Crystal & Symmetry & System & Functional & Remark & Result \\
\hline
orthorhombic CaAlBS$_4$ (100) surface & Ama2, orthorhombic & - & ML-r²SCAN & - & surface energy 0.39 J/m^2 \\
orthorhombic Mg$_6$Mn$_4$Ga$_8$Cu$_3$Ir$_{12}$ & Imm2, orthorhombic & - & ML-r²SCAN & - & ω$_p$ 2.37 eV \\
rhombohedral calcium titanium oxide & R3c, rhombohedral & $\mathrm{V_{O}}^{0}$ center, O-rich conditions & ML-r²SCAN & - & defect formation enthalpy ΔH$_f$ 6.01 eV \\
rhombohedral Li$_4$CaBi$_2$ & R-3m, rhombohedral & $\mathrm{Bi_{Li}}$ center & ML-HSE06 & further charges may be stable & (0/-1) thermodynamic transition level above the valence band edge 0.65 eV \\